Machine-learning estimates, not calculations

| Compound | Symmetry | Case | Functional | Remark | Result |
|---|---|---|---|---|---|
| 4H-SiC | - | Sn substituting for Si and Be on the Si sublattice side by side | ML-predicted HSE06 | shallow levels aren't counted | transition level above valence band (-1/-2) 1.19 eV |
| TiSi2 | - | F interstitial, C54 | ML-r2SCAN | - | migration enthalpy 0.9 eV |
| monoclinic HfO2 | - | arsenic in place of one oxygen atom paired with an O_i interstitial | surrogate HSE06 | - | binding energy for As_O(+5) + O_i(0) → As_O–O_i(+5) 3.38 eV |
| wurtzite GaN | - | C_Ga-Ga_i complex | ML-HSE06 | shallow levels aren't counted | E_C − ε(+1/0) 0.32 eV |
| bixbyite In2O3 | - | O vacancy paired with interstitial Ni | ML-HSE06 | shallow levels aren't counted | transition level above valence band (+2/+1) 2.47 eV |
| CuAu-I ordered InGaAs2 | - | interstitial As directly beside a single Zr atom replacing Ga, an ordered alloy | ML-predicted HSE06 | shallow levels aren't counted | +2/+1 level, VBM-referenced 0.45 eV |
| sphalerite ZnSe | - | La at a site normally held by Zn and I substituting for Se on neighbouring sites | surrogate HSE06 | - | binding energy evaluated at the valence band's top -0.35 eV |
| CaF2 | Fm-3m | nearest-neighbour configuration of an empty F lattice site and Cl at a site normally held by F | ML-estimated HSE06 | shallow levels aren't counted | (+2/+1) level measured from the valence band maximum 1.33 eV |
| orthorhombic YF3 | - | Se_F with a neighbouring V_F, q = -2 | ML-predicted HSE06 | - | activation energy for migration 2.28 eV |
| ZB GaAs | - | Re on Ga's site next to Se on As's site | surrogate HSE06 | shallow levels aren't counted | transition level above valence band (+2/+1) 0.16 eV |
| monoclinic ZrO2 | P21/c | N on O's site next to interstitial Cl | ML-HSE06 | shallow levels aren't counted | +4/+3 ionization level above the VBM 1.44 eV |
| SiGe, ordered as zinc blende (the real alloy is random) | - | Re on Ge's site next to Sb on Si's site | ML-HSE06 | shallow levels aren't counted | ε(+2/+1) referenced to the valence band edge 0.59 eV |
| α-Al2O3 | - | Be_Al-Li_Al complex | ML-predicted HSE06 | shallow levels aren't counted | E_C − ε(-1/-2) 6.28 eV |
| Sc2O3 | Ia-3 | Ta_int, q = +3, bixbyite | ML-predicted HSE06 | - | migration energy 2.4 eV |
| rhombohedral YOF | - | interstitial Sb atom in charge state +5 | estimated r2SCAN | - | long-range migration barrier 3.03 eV |
| AlN | P63mc | vanadium migration by the interstitial mechanism, wurtzite, charge 0 | ML-estimated HSE06 | - | migration barrier 1.9 eV |
| orthorhombic Si2N2O | - | Na atom at an interstitial site beside a K atom at an interstitial site | estimated HSE06 | - | Fermi-level-dependent binding energy at the conduction band's bottom -0.16 eV |
| Si | - | Cr_i with charge 0, diamond-cubic | ML-HSE06 | - | diffusion barrier 0.95 eV |
| AlAs | F-43m | Sb on interstitial sites with charge 0, zinc-blende | surrogate HSE06 | - | migration energy 0.95 eV |
| rhombohedral LiTaO3 | - | interstitial Ga [+3] | ML-predicted HSE06 | - | long-range migration barrier 1.96 eV |
| ZnO | P63mc | diffusing Cr interstitials with charge +1, wurtzite | ML-r2SCAN | - | migration barrier 0.68 eV |
| rhombohedral LaAlO3 | R-3c | Ag on La's site next to Be on Al's site | estimated HSE06 | - | pair binding energy (Ag_La(0) + Be_Al(+1) → Ag_La–Be_Al(+1)) 0.85 eV |
| BAs | F-43m | interstitial Sb diffusion, zinc-blende, charge 0 | estimated r2SCAN | - | migration barrier 1.6 eV |
| alpha-quartz SiO2 | P3221 | complex of Ca on the Si sublattice and an interstitial F atom at nearest-neighbour separation | surrogate HSE06 | - | pair binding energy (Ca_Si(+1) + F_i(0) → Ca_Si–F_i(+1)) 2.17 eV |
| ZnTe | F-43m | Nb_Zn-V_Zn pair | surrogate HSE06 | - | binding energy (positive if they attract) (Nb_Zn(+1) + v_Zn(-1) → Nb_Zn–v_Zn(0)) 0.46 eV |
| germanium | - | Ga on the Ge sublattice paired with a single Co interstitial at nearest-neighbour distance | ML-HSE06 | - | binding energy (positive if they attract) (Ga_Ge(-1) + Co_i(+1) → Ga_Ge–Co_i(0)) 0.42 eV |
| hexagonal La2O3 | P-3m1 | nearest-neighbor pair of a Si_La substitution and Si substituting for La | ML-predicted HSE06 | - | E_B (neutral) 0.96 eV |
| rutile SnO2 | - | Zn atom occupying a Sn site beside Ge replacing a Sn atom | surrogate HSE06 | shallow levels aren't counted | (+2/+1) level measured from the valence band maximum 0.06 eV |
| 2H-WS2 | P63/mmc | extra, interstitial N atom next to an O atom at an interstitial site | ML-estimated HSE06 | - | defect-pair binding energy for N_i(-1) + O_i(0) → N_i–O_i(-1) 0.95 eV |
| crystalline InGaZnO4, with Ga and Zn ordered in rows | - | Ga in place of one Zn atom paired with a Sc_Zn substitution | ML-predicted HSE06 | - | binding energy associated with Ga_Zn(+1) + Sc_Zn(+1) → Ga_Zn–Sc_Zn(+2) -0.31 eV |
| beta-Si3N4 | - | Li interstitial as a nearest neighbour of a single N vacancy | ML-estimated HSE06 | - | binding energy (positive if they attract) (Fermi level at the valence band's top) -1.28 eV |
| Ga2O3 | C2/m | interstitial Cr atoms with charge +2, β-phase | ML-predicted r2SCAN | - | migration barrier 0.71 eV |